C15H14ClCuN3O6 (P-1) by ML-r2SCAN+rVV10 => average electron effective mass 19 m0
C10H8N4I4 (P-1), temperature: 300 by ML-DFT (r2SCAN) => direction-averaged phonon thermal conductivity of the isotopically pure crystal at 300 K from the Boltzmann transport equation with r2SCAN 1.2 W/m·K
Cd4ZnTe5 (R3m), Li on Zn's site, in the growth that favours it most by ML-r2SCAN+rVV10 with HSE06 band edges (remark: further charges may be stable) => E_form (EF at midgap) -0.1 eV
WAlSr3N5 (P-1) by ML-DFT (r2SCAN) (remark: without LO-TO splitting) => highest phonon wavenumber at q = 0 (without LO–TO splitting) 948 cm⁻¹
Hf2CrB2 (P4/mbm), (210) surface by ML-RPBE => RPBE adsorption energy of H -1.0 eV
amorphous Te55Al30Pd15 oxide by ML-DFT (r2SCAN) (remark: a learned potential made the glass) => predicted bandgap energy with band tails included 2.3 eV
interface of GaAs with In0.5625Al0.4375As0.4375P0.5625 on GaAs(001) by ML-HSE06 + SOC (remark: this method failed a lab check) => valence band offset of the first layer with respect to the second layer 0.4 eV
TiZrSr2N4 (P4mm) by ML-DFT (r2SCAN) => high-frequency relative permittivity 6.9
Co0.78Ti0.15B0.07 metallic glass by ML-DFT (r2SCAN) (remark: a learned potential made the glass) => gravimetric density 8.0 g/cm³
tetragonal PdHg(101) on top of rhombohedral Al2O3(0001), fit 2 by ML-r2SCAN+rVV10 (remark: this method failed a lab check) => work of separation 1.1 J m-2
a-Si0.62Sr0.38O1.62 by ML-DFT (r2SCAN) (remark: a learned potential made the glass) => ε(0) 8
amorphous Si57Ta43 oxide by ML-DFT (r2SCAN) (remark: a learned potential made the glass) => formation energy -2.9 eV/atom